Machine-learning estimates, not calculations

crystal; system; method; remark; result
silicon; Fe substituting Si and migrating via a Si vacancy in charge state 0; ML-estimated HSE06; -; rate-limiting migration barrier 1.39 eV
alpha-SnO; Cr_i defect and Fe at an interstitial site on neighbouring sites; estimated HSE06; shallow levels aren't counted; ε(+2/+1) referenced to the valence band edge 0.54 eV